Properties predicted by machine learning for possibly hypothetical materials (not calculations).

## amorphous Sb25Sn18Te57
ML-r²SCAN+rVV10 results
remark: a learned potential made the glass
formation energy: 0.0 eV/atom

## BP9 glass
ML-r2SCAN results
remark: a learned potential made the glass
formation energy: 0.0 eV/atom

## Bi–Ge–Zn–O glass (34.8 at.% Bi, 3.6 at.% Ge, 1.2 at.% Zn and 60.5 at.% O)
ML-r²SCAN+rVV10 results
remark: a learned potential made the glass
formation energy: -1.4 eV/atom

## Hf–Sc–Mg–O glass (28 at.% Hf, 5.5 at.% Sc, 1 at.% Mg and 65.4 at.% O)
ML-r²SCAN+rVV10 results
remark: a learned potential made the glass
formation energy: -3.7 eV/atom

## Hf–Mg–Y–O glass (22.9 at.% Hf, 13.7 at.% Mg, 1.5 at.% Y and 61.8 at.% O)
ML-r²SCAN+rVV10 results
remark: a learned potential made the glass
formation energy: -3.5 eV/atom

## Si–B–Ti–O glass (18.9 at.% Si, 10.5 at.% B, 5.6 at.% Ti and 64.9 at.% O)
ML-r²SCAN+rVV10 results
remark: a learned potential made the glass
formation energy: -2.9 eV/atom

## Nb–Ti–Si–O glass (14.2 at.% Nb, 13.9 at.% Ti, 2.8 at.% Si and 69 at.% O)
ML-r²SCAN+rVV10 results
remark: a learned potential made the glass
formation energy: -3.0 eV/atom

## Sn–Zr–O glass (28.3 at.% Sn, 5 at.% Zr and 66.7 at.% O)
ML-r²SCAN+rVV10 results
remark: a learned potential made the glass
formation energy: -2.0 eV/atom

## Zr–Si–Al–O glass (26.4 at.% Zr, 4.4 at.% Si, 3 at.% Al and 66.2 at.% O)
ML-r²SCAN+rVV10 results
remark: a learned potential made the glass
formation energy: -3.5 eV/atom

## amorphous Ge42Si25Se18Te15
ML-r²SCAN+rVV10 results
remark: a learned potential made the glass
formation energy: 0.0 eV/atom

## SnBSe glass (atomic ratio Sn:B:Se = 9:13:78)
ML-r²SCAN+rVV10 results
remark: a learned potential made the glass
formation energy: -0.2 eV/atom

## amorphous Sb51Te31Si18
ML-r²SCAN+rVV10 results
remark: a learned potential made the glass
formation energy: 0.1 eV/atom

## CoTaFeZr glass (atomic ratio Co:Ta:Fe:Zr = 50:26:16:8)
ML-r2SCAN results
remark: a learned potential made the glass
formation energy: 0.0 eV/atom

## Mg–Hf–Zr–O glass (19 at.% Mg, 15.9 at.% Hf, 4.8 at.% Zr and 60.3 at.% O)
ML-r²SCAN+rVV10 results
remark: a learned potential made the glass
formation energy: -3.4 eV/atom

## amorphous Na38Sb10Se46S6
ML-r²SCAN+rVV10 results
remark: a learned potential made the glass
formation energy: -0.6 eV/atom

## amorphous Zr32Ga15Nb42Ag11
ML-r²SCAN+rVV10 results
remark: a learned potential made the glass
formation energy: 0.0 eV/atom